indium tungsten nitride (In2WN4) [P4122], 300 K
functional: ML-DFT (r2SCAN)
median relaxation time τ of the heat carriers: 44 ps

holmium iron sulfide (Ho2FeS4) [F-43m], 300 K
functional: ML-DFT (r2SCAN)
median relaxation time τ of the heat carriers: 43 ps

CaZr4(PO4)6 [R-3], 300 K
functional: ML-DFT (r2SCAN)
median relaxation time τ of the heat carriers: 1.34 ps

ZnSiO3 [Pnnm], at 300 K
functional: ML-DFT (r2SCAN)
median relaxation time τ of the heat carriers: 2.88 ps

KCaReWO8 [P3m1], at 300 K
functional: ML-DFT (r2SCAN)
median relaxation time τ of the heat carriers: 2.67 ps

thallium scandium sulfide (TlScS2) [R-3m], 300 K
functional: ML-r²SCAN+rVV10
median relaxation time τ of the heat carriers: 2.52 ps

MnPtF6 [P-31c], at 300 K
functional: ML-r²SCAN+U
median relaxation time τ of the heat carriers: 9.0 ps

Cs3Sr12FeAt27SeBr7 [P21/m], 300 K
functional: ML-r²SCAN+U+rVV10
median relaxation time τ of the heat carriers: 6.8 ps

H17C21 [P2/m], 300 K
functional: ML-DFT (r2SCAN)
median relaxation time τ of the heat carriers: 5.8 ps

AcWN3 [R3], at 300 K
functional: ML-DFT (r2SCAN)
median relaxation time τ of the heat carriers: 10.3 ps

Ga5As3Te3 [Pmm2], 300 K
functional: ML-DFT (r2SCAN)
median relaxation time τ of the heat carriers: 27.6 ps

GeMnSi2O6 [C2/c], at 300 K
functional: ML-r²SCAN+U
median relaxation time τ of the heat carriers: 4.6 ps

strontium beryllium arsenide (Sr2BeAs2) [P3m1], 300 K
functional: ML-DFT (r2SCAN)
median relaxation time τ of the heat carriers: 8.8 ps

magnesium calcium fluoride (MgCa2F8) [C2/m], 300 K
functional: ML-DFT (r2SCAN)
median relaxation time τ of the heat carriers: 2.30 ps

strontium chromium oxide (SrCrO4) [I41/a], 300 K
functional: ML-DFT (r2SCAN)
median relaxation time τ of the heat carriers: 3.69 ps

potassium magnesium cobalt hydride (K2Mg2CoH8) [Pbam], 300 K
functional: ML-DFT (r2SCAN)
median relaxation time τ of the heat carriers: 8.4 ps

SrCa3Cr4O16 [I41/amd], at 300 K
functional: ML-DFT (r2SCAN)
median relaxation time τ of the heat carriers: 4.2 ps

tin manganese sulfide (Sn2MnS4) [C2/m], 300 K
functional: ML-DFT (r2SCAN)
median relaxation time τ of the heat carriers: 5.7 ps

TiTaO4 [C2/m], at 300 K
functional: ML-r²SCAN+U
median relaxation time τ of the heat carriers: 14.6 ps

barium cobalt titanium oxide (Ba2CoTiO6) [C2/m], 300 K
functional: ML-r²SCAN+U
median relaxation time τ of the heat carriers: 6.9 ps

HfThTa3AlO13 [P21/c], 300 K
functional: ML-DFT (r2SCAN)
median relaxation time τ of the heat carriers: 7.8 ps

SrGeTe2 [Ima2], at 300 K
functional: ML-r²SCAN+rVV10
median relaxation time τ of the heat carriers: 5.9 ps

CuZn4S4Cl [P213], at 300 K
functional: ML-DFT (r2SCAN)
median relaxation time τ of the heat carriers: 46 ps

barium indium telluride (BaIn2Te4) [P4/nbm], 300 K
functional: ML-r²SCAN+rVV10
median relaxation time τ of the heat carriers: 21.5 ps